Estimates for ideal, clean interfaces

1. P-421c Pd4Se(110) on P6/mmm LaCu2(10-10): ML-predicted r2SCAN+rVV10 W_sep 3.6 J m⁻²
2. SrNbO3(101) [Pnma] deposited on BaO(100) [Fm-3m]: ML-predicted r2SCAN+rVV10 (remark: this method failed a lab check: work of separation) W_sep 2.7 J m⁻²
3. PrCd(100) [Pm-3m] deposited on RbLaSe2(0001) [R-3m]: ML-predicted r2SCAN+rVV10 (remark: this method failed a lab check: work of separation) W_sep 0.4 J m⁻²
4. P6/mmm ZrB2(10-11) on Fm-3m NaCl(110): ML-predicted r2SCAN+rVV10 (remark: this method failed a lab check: work of separation) W_sep 0.7 J m⁻²
5. Ni3P(110) [I-4] deposited on LaCu2(0001) [P6/mmm]: ML-predicted r2SCAN+rVV10 W_sep 2.6 J m⁻²
6. Ni3C(11-23) [R-3c] deposited on Nb3Ge(100) [Pm-3n]: ML-predicted r2SCAN+rVV10 W_sep 4.5 J m⁻²
7. TiAl(101) on TiO2-ended BaTiO3(001) (cubic perovskite structure): ML-predicted r2SCAN+rVV10 (remark: this method failed a lab check: a work of adhesion's change between two substrates) W_sep 2.3 J m⁻²
8. AuSn4(001) [Ccce] deposited on Ti3Al(0001) [P63/mmc]: ML-predicted r2SCAN+rVV10 W_sep 2.6 J m⁻²
9. Pnma Cr3C2(101) on P63/mmc Sm(0001): ML-predicted r2SCAN+rVV10 W_sep 3.6 J m⁻²
10. CdP2(110) [Pna21] deposited on SrZnF4(001) [I41/a]: ML-predicted r2SCAN+rVV10 W_sep 0.6 J m⁻²
11. NiSi(001) [Pnma] deposited on Dy(10-11) [P63/mmc]: ML-predicted r2SCAN+rVV10 W_sep 3.4 J m⁻²
12. TiSi2(001) [Fddd] deposited on RbTbS2(0001) [R-3m]: ML-predicted r2SCAN+rVV10 (remark: this method failed a lab check: work of separation) W_sep 0.3 J m⁻²
13. P63/mmc Ti3Al(0001) on R-3c Al6Ge5(10-11): ML-predicted r2SCAN+rVV10 (remark: this method failed a lab check: work of separation) W_sep 3 J m⁻²
14. Ti5Se4(100) [I4/m] deposited on Bi(01-12) [R-3m]: ML-predicted r2SCAN+rVV10 W_sep 0.7 J m⁻²
15. C(0001) [P63/mmc] deposited on TaB(001) [Cmcm]: ML-predicted r2SCAN+rVV10 W_sep 1.1 J m⁻²
16. Fe(110) [Im-3m] deposited on NiSi(001) [Pnma]: ML-predicted r2SCAN+rVV10 W_sep 3.8 J m⁻²